Estimated by a model fitted to DFT

molybdenite (MoS2) (P63/mmc, no. 194), Y_Mo-P_S pair by ML-HSE06 (remark: shallow levels aren't counted) → ε(-1/0) − Ev 0.25 eV